orthorhombic Ti$_{4}$CoO$_{6}$F$_{7}$ (Cmmm) by ML-r2SCAN+U -> formation energy -3.21 eV/atom
hexagonal Ce$_{5}$PdBi$_{3}$ (P6$_{3}$/mcm) by ML-DFT-r2SCAN -> formation energy -0.91 eV/atom
tetragonal La$_{3}$Se$_{2}$S (I4/mmm) by ML-r2SCAN+rVV10 -> formation energy -2.32 eV/atom
YFe3In2 (P6/mmm) by ML-DFT-PBEsol -> formation energy -0.01 eV/atom
hexagonal Hf$_{4}$AlC$_{2}$N (P6$_{3}$/mmc) by ML-DFT-r2SCAN -> formation energy -1.17 eV/atom
monoclinic BaCo$_{2}$GeO$_{6}$ (C2/c) by ML-r2SCAN+U -> formation energy -1.81 eV/atom
monoclinic HgGa$_{2}$Cl$_{8}$ (C2/m) by ML-r2SCAN+rVV10 -> formation energy -1.22 eV/atom
monoclinic Y$_{6}$Ga$_{10}$Co$_{12}$Ni$_{12}$Ge$_{11}$Bi$_{3}$ (Cm) by ML-DFT-r2SCAN -> formation energy -0.39 eV/atom
BaCaPt6O8 (R-3) by ML-DFT-PBEsol -> formation energy -1.08 eV/atom
cubic Np$_{3}$RuN (Pm$\bar{3}$m) by ML-DFT-r2SCAN -> formation energy -0.66 eV/atom
Ba4SiAs4 (P-43n) by ML-r2SCAN+rVV10 -> formation energy -1.25 eV/atom
tetragonal Cs$_{2}$LiMn$_{2}$SbAs$_{4}$ (I$\bar{4}$m2) by ML-DFT-r2SCAN -> formation energy -0.61 eV/atom
NaCuO2 (P21/c) by ML-r2SCAN+rVV10 -> formation energy -1.10 eV/atom
monoclinic Ba$_{2}$YbRuO$_{6}$ (C2/m) by ML-DFT-r2SCAN -> formation energy -2.67 eV/atom
monoclinic Sr$_{3}$Pd$_{2}$Ga$_{4}$ (C2/m) by ML-DFT-r2SCAN -> formation energy -0.64 eV/atom
triclinic Hf$_{2}$WO$_{7}$ (P1) by ML-r2SCAN+rVV10 -> formation energy -3.19 eV/atom